Estimates from a network trained on simulations.

| Formula | Symmetry | Method | R at λ = 633 nm [%] |
|---|---|---|---|
| U3CuSb5Pt3Au | #157 | ML-r2SCAN | 50.0 |
| Hf3Rh12Mg | P4/mmm | ML-r2SCAN | 68.4 |
| Ba2YPtO6 | #225 | ML-r2SCAN | 11.9 |
| Sr2Rh5Hf4 | #69 | ML-r2SCAN | 49.5 |